A (001) slab of FeTe₂Zn (space group P-4m2) (from the bulk band edges) was studied in ML-r2SCAN+rVV10, where its ionization energy equals 5.04 eV.

C₂₀H₃₄N₄O₄S₂ (space group P-1) was studied in ML-r2SCAN+rVV10, where its mean electron effective mass equals 6.5 m_e.

NaNp₂O₆ (space group P-1) was studied in ML-r2SCAN+U, where its predicted band gap equals 1.31 eV.

Ag₇MnSe₆ (space group R3) was studied in ML-r2SCAN, where its plasma frequency equals 1.89 eV.

Within ML-r2SCAN, ordered K₀.₅Na₀.₅O (space group P-1) is found to have an electronic permittivity by r2SCAN of 2.45.

Within ML-r2SCAN+rVV10, ordered Cs₀.₅K₀.₅Li₂As (space group Pmm2) is found to have a predicted band gap of 0.99 eV.

Within ML-r2SCAN+rVV10 with HSE06 band edges, a holmium vacancy in HoKS₂ (space group R-3m) (remark: further charges may be stable; 4f levels left out) is found to have a transition level above valence band (0/-1) of 1.01 eV.

scandium chloride (space group P6₃22) was studied in ML-r2SCAN, where its bulk modulus equals 13.7 GPa.

(Ce,Te)Ox-inserted amorphous SiO₂/HfO₂ (inserted cations: 50% Ce, 50% Te) was studied in ML-r2SCAN (remark: a learned potential made the glass; this method failed a lab check; the HfO2 is largely crystalline), where its threshold shift equals -0.630 V.

melt-quenched amorphous BaAsTe (atomic ratio Ba:As:Te = 9:61:30) was studied in ML-r2SCAN+rVV10 (remark: a learned potential made the glass), where its density equals 5.19 g/cm³.

Within ML-r2SCAN+rVV10 with HSE06 band edges, the Pt(111)–ZnO(10−10) interface is found to have an electron barrier of 0.72 eV.

Al₆As₁₆Ge₃K₄P₂Zn₃ (space group P1) was studied in ML-r2SCAN, where its formation energy equals -0.43 eV/atom.